Machine-learning estimates for possibly hypothetical materials (not first-principles results).

| compound | space group | case | theory | remark | ε(1+/0) − Ev [eV] |
|---|---|---|---|---|---|
| tetragonal GeSi3 | P-4m2 | Sb(Ge) | ML-DD-RSH-CAM | further charges may be stable | 0.93 |
| As2Sn2Se5 | P-3m1 | Se vacancy | ML-DD-RSH-CAM | further charges may be stable | 0.27 |
| tetragonal Sr4SbAsS | I4mm | F(S) | ML-r2SCAN+rVV10 with HSE06 band edges | further charges may be stable | 1.46 |
| scheelite-type GdAsO4 | - | As(Gd) | ML-HSE | further charges may be stable | 1.17 |